{"compound": "Al0.375Ga0.625As0.875P0.125/GaAs heterojunction, coherently strained to (001)-oriented GaAs", "method": "ML-HSE06+SOC", "remark": "this method failed a lab check", "conduction band offset (GaAs relative to Al0.375Ga0.625As0.875P0.125) [eV]": -0.33}
{"compound": "Mg5Ac8Zn4O21 (210)", "space_group": "I4/m", "method": "ML-r²SCAN+rVV10", "E_surf [J m⁻²]": 1.46}
{"compound": "SrAu2GaSn (101)", "space_group": "P4/nmm", "method": "ML-r2SCAN meta-GGA", "E_surf [J m⁻²]": 0.79}
{"compound": "MnNbV7S11 (-111)", "space_group": "P-1", "method": "ML-r²SCAN+rVV10", "E_surf [J m⁻²]": 0.99}
{"compound": "Ca3MgSi2Se8", "space_group": "P2/m", "method": "ML-r2SCAN meta-GGA", "effective mass of holes [m0]": 1.26}
{"compound": "Li2CuGa", "space_group": "F-43m", "method": "ML-r2SCAN meta-GGA", "predicted E_g [eV]": 0.00}
{"compound": "TmI3", "space_group": "Cmcm", "method": "ML-r²SCAN+rVV10", "bulk modulus K [GPa]": 17.3}
{"compound": "Sn3Ge4Si (100)", "space_group": "P-43m", "method": "an ML model of the study of adsorption in HSE06+D4 (starting from r²SCAN's structures)", "HSE06-D4 adsorption energy of CO [eV]": -0.70}
{"compound": "CsCaI3", "space_group": "Cmcm", "method": "ML-r2SCAN meta-GGA", "predicted E_g [eV]": 4.19}
{"compound": "interface between Ca0.6Hf0.4O1.4 and InGaAs2", "method": "ML-r²SCAN with hybrid band edges", "remark": "a learned potential made the glass; this method failed a lab check", "conduction-band offset ΔE_c (barrier for electrons) [eV]": 2.75}
{"compound": "SbW5O8 (010)", "space_group": "P21/c", "method": "ML-r2SCAN meta-GGA", "E_surf [J m⁻²]": 0.84}
{"compound": "BONH2", "space_group": "Cc", "system": "neutral O vacancy, O-rich", "method": "ML-r2SCAN meta-GGA", "ΔE_f [eV]": 5.50}
{"compound": "R-3m RbTmO2(0001) on Fm-3m HgPo(100)", "method": "ML-r²SCAN+rVV10", "remark": "this method failed a lab check", "W_sep [J m⁻²]": 0.41}
{"compound": "HgCd2SeS2", "space_group": "Cc", "method": "ML-HSE06 hybrid DFT", "predicted E_g [eV]": 1.31}
{"compound": "Ca dissolved in Al at 500 K", "method": "ML-r2SCAN meta-GGA", "Gibbs free energy of grain boundary segregation [eV]": -1.11}
{"compound": "K4ZnAs2", "space_group": "R-3m", "method": "ML-r2SCAN meta-GGA", "effective mass of holes [m0]": 4.0}
{"compound": "C13H14Br2CoN2", "space_group": "Imm2", "method": "ML-r²SCAN+rVV10 and HSE06", "total (electronic + ionic) dielectric constant": 3.80}
{"compound": "YAg2Ge2", "space_group": "P4mm", "method": "ML-r2SCAN meta-GGA", "predicted E_g [eV]": 0.00}
{"compound": "Si0.94Ca0.06O1.225N0.476 glass", "method": "ML-r2SCAN meta-GGA", "remark": "a learned potential made the glass", "ε(0)": 5.63}
{"compound": "Sc3Ga3O4F10", "space_group": "R3", "method": "ML-r2SCAN meta-GGA", "ΔH_f [eV/atom]": -3.37}
{"compound": "Pd(110) contact to single-layer SnO", "method": "ML-r²SCAN+rVV10", "unrelaxed work of separation W_sep [J m⁻²]": 2.58}
{"compound": "59.9ZrO2–27.1TiO2–13B2O3 glass (mol%)", "method": "ML-r²SCAN+rVV10", "remark": "a learned potential made the glass", "mass density ρ_m [g/cm3]": 4.51}
{"compound": "In2TeSe4", "space_group": "P-1", "method": "ML-r²SCAN+rVV10", "ΔH_f [eV/atom]": -0.46}
{"compound": "Mo3Nb on top of Al2O3, with 2 interfacial O atoms per nm²", "method": "ML-r2SCAN meta-GGA", "remark": "a learned potential made the glass", "unrelaxed work of separation [J m⁻²]": 2.27}